Estimates, from a fitted model

RbHgB3O6 (R3) features an ML-estimated a-axis lattice constant of 8.7 Å.
// Mn0.006Ca0.194La1.25Ba1.55Cu3O7.1 (P4/mmm): ML-estimated a lattice parameter is 3.714 Angstrom
The ML-estimated lattice constant a of Eu0.3Y0.7In3S4 (Pm-3n) takes the value 6.3 angstroms.